Fm-3m ScSe(100) on Fd-3m HfMo2(111) / ML-r2SCAN+rVV10 / shortest interatomic distance across the interface 2.57 Å
SrHfO3 (010) grown on Pt2Te3 (0001) / ML-r2SCAN+rVV10 / shortest interatomic distance across the interface 3.15 Å
YSi (001) grown on Nb5Si3 (100) / ML-r2SCAN+rVV10 / shortest interatomic distance across the interface 2.54 Å
Pmmn Cu3Al(100) on P63/mmc WS2(0001) / ML-r2SCAN+rVV10 / shortest interatomic distance across the interface 2.44 Å
P63mc BeO(10-10) on P63/mmc MgMoN2(10-14), fit 2 / ML-r2SCAN+rVV10 / shortest interatomic distance across the interface 1.80 Å
P63/mmc Ti2GaC(0001) on P63/mmc Tm(0001) / ML-r2SCAN+rVV10 / shortest interatomic distance across the interface 2.92 Å
Pt2B (10-10) grown on HoN (100) / ML-r2SCAN+rVV10 / shortest interatomic distance across the interface 1.77 Å
Pm-3m NbO(100) on C2/c LuNbO4(010) / ML-r2SCAN+rVV10 / shortest interatomic distance across the interface 2.03 Å
BaMg2P2 (0001) grown on SnO2 (100) / ML-r2SCAN+rVV10 / shortest interatomic distance across the interface 1.93 Å
BaF2 (111) grown on Ge (111) / ML-r2SCAN+rVV10 / shortest interatomic distance across the interface 1.98 Å
ZrSi2 (001) grown on RuO2 (100) / ML-r2SCAN+rVV10 / shortest interatomic distance across the interface 1.62 Å
Ti2AlN (0001) grown on LaMg2 (110), coincidence cell 4 / ML-r2SCAN+rVV10 / shortest interatomic distance across the interface 2.80 Å
Fd-3m ZrMo2(110) on Pm-3n Mo3Si(100) / ML-r2SCAN+rVV10 / shortest interatomic distance across the interface 2.51 Å
Fm-3m ThN(100) on P63mc MgTe(11-20) / ML-r2SCAN+rVV10 / shortest interatomic distance across the interface 2.29 Å
PaAs2 (001) grown on Cu (100) / ML-r2SCAN+rVV10 / shortest interatomic distance across the interface 2.38 Å
Ibam SiSe2(010) on Im-3m Mo(100) / ML-r2SCAN+rVV10 / shortest interatomic distance across the interface 2.48 Å
MoSi2 (001) grown on Cu2HgSiSe4 (010) / ML-r2SCAN+rVV10 / shortest interatomic distance across the interface 2.27 Å
P-3m1 MgI2(0001) on Fm-3m CaF2(110), fit 2 / ML-r2SCAN+rVV10 / shortest interatomic distance across the interface 3.31 Å
monoclinic Al2O3 (100) grown on ZrB12 (100) / ML-r2SCAN+rVV10 / shortest interatomic distance across the interface 1.59 Å
ScAl3 (110) grown on AlTi4N3 (0001) / ML-r2SCAN+rVV10 / shortest interatomic distance across the interface 2.57 Å
PtSe2 (0001) grown on Ir4Si5 (10-1) / ML-r2SCAN+rVV10 / shortest interatomic distance across the interface 2.33 Å
InP (111)B grown on TiO2 (110) (P4_2/mnm), coincidence cell 2 / ML-r2SCAN+rVV10 / shortest interatomic distance across the interface 2.12 Å
P6/mmm ThNi2(10-10) on R-3m TlBiTe2(10-11) / ML-r2SCAN+rVV10 / shortest interatomic distance across the interface 2.46 Å
I41/a SrWO4(001) on Cmcm Sr3Sn2O7(100) / ML-r2SCAN+rVV10 / shortest interatomic distance across the interface 2.39 Å